Surrogate-model predictions

Crystal; Space group; System; Method; Result
Cu2O; Pn-3m; migration of interstitial Ru, cuprite, charge +1; ML-r2SCAN; diffusion barrier 0.88 eV
4H-SiC; -; Sr_C + V_C complex [0]; ML-estimated r2SCAN; migration energy 5.18 eV
ZnO; P63mc; interstitially diffusing B, q = -1, wurtzite; surrogate r2SCAN; migration barrier 1.35 eV
C; Fd-3m; Br migration by the vacancy mechanism, diamond-cubic, on C's site, paired with a vacancy of C, charge 0; ML-estimated r2SCAN; migration barrier 8.71 eV